Q: What does ML-rev-vdW-DF2 give for O3 Pt1 Sr1 (space group P-42m)?
A: The estimated least direct gap is 0.78 eV.

Q: What does ML-DFT-r2SCAN give for Mg1 Mn4 S5 (space group R-3m) (evaluated at temperature T = 300 K)?
A: The tunnelling percent of conductivity is 10.0.

Task: estimate the ML-r2SCAN+rVV10 result for Pb12H14Cl2O4 (space group C2/c).
Answer: electron mass (along c) 0.50 m_e

Q: What does ML-DFT-r2SCAN give for O11 Sr3 Ta1 Y1 Zr2 (space group P2/c)?
A: The volume is 13.7 Å³/atom.

Task: estimate the ML-DFT-r2SCAN result for Ag1 Hg1 Sn1 Zn5 (space group P4/mmm).
Answer: elastic constant (C33) 92 GPa

Q: What does ML-r2SCAN+rVV10 give for Cl6 La1 Rb1 Tl2 (space group R3)?
A: The hole mass (along c) is 4.8 m_e.

Task: estimate the ML-DFT-r2SCAN result for SrCoSn2 (space group R-3m).
Answer: cohesive energy 3.54 eV/atom

Q: What does ML-r2SCAN with HSE06's shift give for amorphous Si64P29Cu7 oxide (remark: a learned potential made the glass; this method failed a lab check)?
A: The refractive index at 633 nm is 1.501.

Task: estimate the ML-r2SCAN+rVV10 shifted to the HSE06 gap result for Gd1 Hf1 K2 Te12 Y1 (space group R-3).
Answer: direct absorption at 589 nm 22.6 per μm

Task: estimate the ML-r2SCAN with HSE06's shift result for a-Hf<sub>31</sub>Mo<sub>26</sub>P<sub>43</sub> (3.587 g/cc) (remark: a learned potential made the glass; this method failed a lab check).
Answer: refractive index at 633 nm 2.78

Q: What does ML-DFT-r2SCAN give for Ca2 Ni3 Ti1 Y1 (space group Pmmn)?
A: The absorption of a small sphere in water (700 to 1350 nm) is 6.05 μm²/μm³.

Task: estimate the ML-DFT-r2SCAN result for Al2 Se7 W2 (space group Fd-3m).
Answer: electron polaron binding 13 meV

Task: estimate the ML-r2SCAN+rVV10 result for amorphous 68Ta<sub>2</sub>O<sub>5</sub>·26.2Al<sub>2</sub>O<sub>3</sub>·5.8SrO (remark: a learned potential made the glass).
Answer: mean coordination of the cations 5.35

Task: estimate the ML-r2SCAN+rVV10 result for Ba1 Co1 F6 Li1 (space group P2/c).
Answer: density 4.54 g/cm³

Q: What does ML-r2SCAN+rVV10 give for Br5 Cd1 Cs1 K2 (space group Immm)?
A: The density is 3.83 g/cm³.

Q: What does ML-r2SCAN+rVV10 give for In1 O2 (space group P-1) (evaluated at temperature T = 300 K)?
A: The lattice thermal conductivity in 100 nm grains is 5.5 W/(m K).